Crystal, Space group, Theory, Remark, Result
LuSnCr(110) slab, F-43m, ML-RPBE, -, adsorption energy of H by RPBE -0.6 eV
amorphous In29.7Zn6.2Ga5.4O58.8, -, ML-r2SCAN+rVV10, a learned potential made the glass, Young's modulus 108 GPa